Surrogate-model predictions

crystal, method, remark, work of separation W_sep [J/m²]
LaInO₃(001) on top of ZnGa₂O₄(110), ML-estimated r2SCAN+rVV10, -, 2.4
R-3m LiPb(11-20) on P4mm PbTiO3(210), ML-estimated r2SCAN+rVV10, this method failed a lab check: work of separation, 1.3
ZrSi(010) on top of c-BN(100), ML-estimated r2SCAN+rVV10, this method failed a lab check: work of separation, 2.6
Pt₂B(0001) on top of SrZnO₂(001), ML-estimated r2SCAN+rVV10, this method failed a lab check: work of separation, 1.7
Mo₂C(101) on top of KErS₂(0001), ML-estimated r2SCAN+rVV10, this method failed a lab check: work of separation, 0.6
P3121 IrGe4(10-10) on Pna21 ZnSiN2(100), ML-estimated r2SCAN+rVV10, this method failed a lab check: work of separation, 1.8
P4/mbm YB4(001) on P63mc CdS(11-20), ML-estimated r2SCAN+rVV10, this method failed a lab check: work of separation, 2.1
K₃AuO(100) on top of CaTe(100), ML-estimated r2SCAN+rVV10, -, 0.4
YAg(111) on top of ZrGe(010), ML-estimated r2SCAN+rVV10, -, 2.3
fcc Co(111) on top of CdSnAs₂(110), ML-estimated r2SCAN+rVV10, this method failed a lab check: work of separation, 2.1
I4/mmm NbGa3(101) on Pnma CaSc2O4(100), ML-estimated r2SCAN+rVV10, this method failed a lab check: work of separation, 0.9
Pd₇Se₄(010) on top of RbSmO₂(101̄4), ML-estimated r2SCAN+rVV10, this method failed a lab check: work of separation, 1